Machine-learning estimates, not calculations

According to estimated HSE06, Si-site Co with an adjacent Si vacancy in the 0 charge state in SiC (space group F-43m) (3C) has a migration barrier of 4.62 eV.
At the ML-predicted HSE06 level, the Ti_Al substitutional defect as a nearest neighbour of substitutional Sn on the Al site in wurtzite AlN shows a binding energy for all-neutral constituents of 0.66 eV.
According to estimated HSE06, S on the O site beside Li on the Hf site in m-HfO2 (remark: shallow levels aren't counted) has a E_C − ε(-1/-3) of 2.65 eV.
According to estimated HSE06, the F_i defect immediately neighbouring a single Li interstitial in α-quartz SiO2 (remark: shallow levels aren't counted) has a transition level above valence band (0/-2) of 7.61 eV.